Estimated by a model fitted to DFT

formula & symmetry & case & method & migration barrier [eV] \\
\hline
Si & Fd-3m & Ni migration by the vacancy mechanism, diamond-cubic, on Si's site, paired with a vacancy of Si, charge 0 & ML-estimated r2SCAN meta-GGA & 1.28 \\
hafnium(IV) oxide & P2$_{1}$/c, #14 & Si diffusing interstitially, monoclinic, neutral charge state & ML-estimated r2SCAN meta-GGA & 2.24 \\
SiC & F-43m & Mn migration by the interstitial mechanism, 3C, charge 0 & estimated r2SCAN meta-GGA & 2.39 \\
lithium metatantalate & R3c, #161 & As diffusing interstitially, rhombohedral, 1- charge state & estimated r2SCAN meta-GGA & 0.67 \\
aluminium nitride & P6$_{3}$mc, #186 & Ru diffusing interstitially, wurtzite, 4+ charge state & surrogate HSE06 hybrid DFT & 2.96 \\
ZnTe & F-43m & Mo migration by the interstitial mechanism, zinc-blende, charge 0 & surrogate r2SCAN meta-GGA & 1.05 \\
cadmium(II) telluride & F$\bar{4}$3m, #216 & In diffusing interstitially, zinc-blende, 1+ charge state & ML-predicted r2SCAN meta-GGA & 0.85 \\
zirconium(IV) oxide & P2$_{1}$/c, #14 & Mo diffusing interstitially, monoclinic, 3+ charge state & estimated r2SCAN meta-GGA & 2.46 \\